Estimates from a network trained on simulations (not calculations):

ML-r²SCAN gives amorphous Si66Mg26Sr8 oxide (remark: a learned potential made the glass) a static dielectric constant of 6.12.
ML-r²SCAN+rVV10 gives CsRbBa2Ca3Be2Sb5 (space group P1, No. 1) a mean electron effective mass of 0.98 m_e.
ML-HSE predicts that AlO(NO3) (space group P-3m1, No. 164) has an electronic permittivity of 2.20.
ML-r²SCAN predicts that CaCrTaO6 (space group P-31c, No. 163) (300 K) has an isotopically pure lattice thermal conductivity of 3.09 W/(m K).
an ML model of a dielectric-dependent hybrid + SOC predicts that the K0.5Ag0.5TaO3–NaNbO3 heterointerface, coherently strained to (001)-oriented LaScO3 (remark: this method failed a lab check) has a hole barrier from the first layer into the second of -0.01 eV.
ML-HSE gives ZnAlAsS (space group I212121) an electronic permittivity of 6.65.
ML-r²SCAN+rVV10 gives cubic K2Sn2O3 a shear modulus of 20.2 GPa.
ML-r²SCAN gives the a-SiO2/a-HfO2 interface with Be–Ba oxide interlayer (cation ratio 75:25) (remark: a learned potential made the glass; this method failed a lab check; the HfO2 is largely crystalline) a threshold shift of -0.417 V.
ML-r²SCAN predicts that Hf3Ti6Si4Tc2Ir9 (space group Fm-3m, No. 225) has an estimated band gap of 0.00 eV.
ML-r²SCAN with HSE06 band edges gives the VSn2/N-terminated diamond(110) metal-semiconductor junction (remark: this method failed a lab check) an electron barrier of 2.42 eV.
ML-r²SCAN gives a-Ag0.41W0.31Se0.28 (remark: a learned potential made the glass) a static dielectric constant of 19.2.
ML-r²SCAN predicts that BaNb2MoAs8O24 (space group P-1, No. 2) has a bulk modulus of 38.7 GPa.
ML-r²SCAN and r²SCAN+rVV10 gives Bi5As3Se3 (space group Pmm2, No. 25) a static dielectric constant of 111.
ML-r²SCAN+rVV10 gives ML GaSe supported on Re(0001) a unrelaxed work of separation of 1.00 J/m².
ML-r²SCAN gives amorphous SiO2/HfO2 with an oxide layer of 75% Ca and 25% La (remark: a learned potential made the glass; this method failed a lab check; the HfO2 is largely crystalline) a threshold shift of -0.832 V.
ML-r²SCAN predicts that VMnGe (space group Pnma, No. 62) has a bulk modulus of 111 GPa.